Estimated by a model fitted to DFT

Calculations on a complex of Sn occupying one Si site and Ti at a site normally held by Si at nearest-neighbour separation in β-Si3N4 with surrogate HSE06 yield a E_B (neutral) of -0.02 eV.